Machine-learning estimates, not calculations

surrogate HSE06 gives interstitial S beside Y at a Mo site in bulk 2H-MoS2 a pair binding energy at total charge +1 of 1.76 eV. estimated HSE06 predicts that Ag on Si's site next to interstitial C in diamond cubic Si has a charge-conserving binding energy for Ag_Si(-1) + C_i(0) → Ag_Si–C_i(-1) of 1.6 eV. estimated HSE06 gives substitutional S on the N sublattice paired with an O interstitial in wurtzite AlN in P63mc an energy released by the reaction S_N(+1) + O_i(0) → S_N–O_i(+1) of 0.18 eV. ML-HSE06 gives the 1NN complex of Ga at a site normally held by Ca with a single Br atom replacing F in fluorite CaF2 a binding energy of the +1 complex of 1.23 eV. ML-estimated HSE06 gives a nearest-neighbor pair of a manganese interstitial and a C_Si substitution in beta-Si3N4 in P63/m a defect-pair binding energy for C_Si(0) + Mn_i(+2) → C_Si–Mn_i(+2) of 1.63 eV. surrogate HSE06 predicts that the first-neighbour pair formed by the Mg-on-Cd substitution and the Sn_Cd substitutional defect in zinc-blende CdTe in F-43m has an equilibrium binding energy at the valence band's top of 0.07 eV. estimated HSE06 predicts that N on O's site next to Y on Hf's site in HfZrO4 in Pc (an ordered alloy) has an energy gain upon N_O(+5) + Y_Hf(-1) → N_O–Y_Hf(+4) of 0.93 eV. estimated HSE06 gives the nearest-neighbour pair of interstitial Ni and Ta on the Hf sublattice in polar orthorhombic HfO2 a binding energy of the -5 complex of 0.75 eV. ML-HSE06 predicts that Mo on B's site next to Re on B's site in hexagonal BN has an energy gain upon Mo_B(+1) + Re_B(0) → Mo_B–Re_B(+1) of 1.41 eV. surrogate HSE06 predicts that Al replacing a Si atom next to a Se_Ge substitution in zinc-blende SiGe in F-43m (an ordered alloy) has a binding energy with the Fermi level at mid-gap of 1.18 eV. ML-estimated HSE06 gives Sc on the Sn sublattice as a nearest neighbour of the Cl_i defect in litharge-type SnO a charge-conserving binding energy for Sc_Sn(-1) + Cl_i(+1) → Sc_Sn–Cl_i(0) of 0.87 eV. ML-estimated HSE06 gives Fe on Si's site next to P on O's site in quartz (SiO2) in P3221 a binding energy of the +1 complex of 2.95 eV. surrogate HSE06 predicts that Zr substituting for La as a nearest neighbour of an interstitial H atom in hexagonal La2O3 has a complex binding energy, Zr_La(0) + H_i(-1) → Zr_La–H_i(-1) of 0.24 eV. ML-estimated HSE06 predicts that the Sc_Zr-Fe_i complex in monoclinic ZrO2 in P21/c has a binding energy (positive if they attract) (Sc_Zr(-1) + Fe_i(0) → Sc_Zr–Fe_i(-1)) of 0.19 eV. ML-HSE06 predicts that the Se_As-Sn_Ga pair in zinc-blende GaAs in F-43m has a binding energy (attraction positive) for Se_As(+1) + Sn_Ga(+1) → Se_As–Sn_Ga(+2) of -0.48 eV. ML-HSE06 gives Cd at a site normally held by Zn paired with substitutional As on the O site at nearest-neighbour distance in zincite (ZnO) an energy lowering upon pairing, As_O(-1) + Cd_Zn(0) → As_O–Cd_Zn(-1) of 0.02 eV.